# Output of a DFT surrogate

Calculations on Rb3AuO(100)/CuInTe2(001) with ML-r2SCAN+rVV10 (remark: this method failed a lab check) yield an ideal work of separation of 1.11 J m-2.
Calculations on GaF3(10-14)/Zr3GeO8(001) with ML-r2SCAN+rVV10 (remark: this method failed a lab check) yield an ideal work of separation of 1.81 J m-2.
With ML-r2SCAN+rVV10, we obtain for PtSi(101)/Rb2Te(110) (remark: this method failed a lab check) an ideal work of separation of 0.88 J m-2.
Calculations on Fm-3m Pt(110) on P43212 ZnP2(001) with ML-r2SCAN+rVV10 (remark: this method failed a lab check) yield an ideal work of separation of 2.79 J m-2.
With ML-r2SCAN+rVV10, we obtain for P6/mmm TaB2(10-12) on Fm-3m Rh(100) (remark: this method failed a lab check) an ideal work of separation of 5.23 J m-2.
With ML-r2SCAN+rVV10, we obtain for cubic ZnS(110)/Li2S(111) (remark: this method failed a lab check) an ideal work of separation of 0.34 J m-2.
With ML-r2SCAN+rVV10, we obtain for BaF2(110)/SnSb2Te4(0001) (remark: this method failed a lab check) an ideal work of separation of 0.24 J m-2.
With ML-r2SCAN+rVV10, we obtain for PrNbO4(22-1)/Ba3Nb2O8(0001) (remark: this method failed a lab check) an ideal work of separation of 1.15 J m-2.
With ML-r2SCAN+rVV10, we obtain for TmIn3(111)/Ge(111) (remark: this method failed a lab check) an ideal work of separation of 1.71 J m-2.
Calculations on CaO2(001)/monoclinic Ga2O3(100) with ML-r2SCAN+rVV10 (remark: this method failed a lab check) yield an ideal work of separation of 0.53 J m-2.
Calculations on Rb2PtCl6(111)/rhombohedral InSe(0001) with ML-r2SCAN+rVV10 (remark: this method failed a lab check) yield an ideal work of separation of 0.23 J m-2.
Calculations on La4Ti3O12(0001)/monoclinic HfO2(10-1), lattice match 2 with ML-r2SCAN+rVV10 (remark: this method failed a lab check) yield an ideal work of separation of 1.89 J m-2.
Calculations on Mo2C(111)/Si(110), lattice match 2 with ML-r2SCAN+rVV10 (remark: this method failed a lab check) yield an ideal work of separation of 3.63 J m-2.
Calculations on Pd2Si(10-10)/Y2MoO6(100) with ML-r2SCAN+rVV10 (remark: this method failed a lab check) yield an ideal work of separation of 1.35 J m-2.
Calculations on Au(100)/hexagonal MoTe2(0001) with ML-r2SCAN+rVV10 (remark: this method failed a lab check) yield an ideal work of separation of 0.88 J m-2.
With ML-r2SCAN+rVV10, we obtain for Fm-3m YH2(111) on F-43m InSb(100), fit 2 (remark: this method failed a lab check) an ideal work of separation of 1.22 J m-2.
Calculations on Sr2TiO4(001)/TiN(100) with ML-r2SCAN+rVV10 (remark: this method failed a lab check) yield an ideal work of separation of 1.06 J m-2.
Calculations on YPd3(110)/CaO(100) with ML-r2SCAN+rVV10 (remark: this method failed a lab check) yield an ideal work of separation of 1.37 J m-2.
Calculations on Mg(10-10)/Ba3As2O8(01-12) with ML-r2SCAN+rVV10 (remark: this method failed a lab check) yield an ideal work of separation of 0.74 J m-2.
Calculations on Pnma SrZnO2(101) on Fddd Sc2Se3(001) with ML-r2SCAN+rVV10 (remark: this method failed a lab check) yield an ideal work of separation of 1.21 J m-2.
Calculations on cubic TaN(100)/Pt(111), lattice match 4 with ML-r2SCAN+rVV10 (remark: this method failed a lab check) yield an ideal work of separation of 4.07 J m-2.
Calculations on CuCl(100)/Bi2Te2S(0001) with ML-r2SCAN+rVV10 (remark: this method failed a lab check) yield an ideal work of separation of 0.37 J m-2.
With ML-r2SCAN+rVV10, we obtain for CdAs2(100)/Bi2Se3(0001) (remark: this method failed a lab check) an ideal work of separation of 0.32 J m-2.
Calculations on Ta3S2(010)/AlSb(110) with ML-r2SCAN+rVV10 (remark: this method failed a lab check) yield an ideal work of separation of 0.28 J m-2.
Calculations on CoAl(110)/In2O3(110) with ML-r2SCAN+rVV10 (remark: this method failed a lab check) yield an ideal work of separation of 2.19 J m-2.
With ML-r2SCAN+rVV10, we obtain for Ti2AlN(0001)/β-Co(100) (remark: this method failed a lab check) an ideal work of separation of 5.07 J m-2.
With ML-r2SCAN+rVV10, we obtain for Pbca HfO2(010) on P63/mmc WSe2(0001) (remark: this method failed a lab check) an ideal work of separation of 0.38 J m-2.
With ML-r2SCAN+rVV10, we obtain for Ba2ZrS4(101)/Xe(111) (remark: this method failed a lab check) an ideal work of separation of 0.16 J m-2.
With ML-r2SCAN+rVV10, we obtain for Tb(0001)/Pt2Ge(11-21) (remark: this method failed a lab check) an ideal work of separation of 4.10 J m-2.
Calculations on PrH2(110)/Tm(0001) with ML-r2SCAN+rVV10 (remark: this method failed a lab check) yield an ideal work of separation of 1.70 J m-2.
Calculations on BaS3(100)/Ba3P2O8(0001) with ML-r2SCAN+rVV10 (remark: this method failed a lab check) yield an ideal work of separation of 0.29 J m-2.
With ML-r2SCAN+rVV10, we obtain for Cs2PtCl6(100)/MgF2(100) (remark: this method failed a lab check) an ideal work of separation of 0.14 J m-2.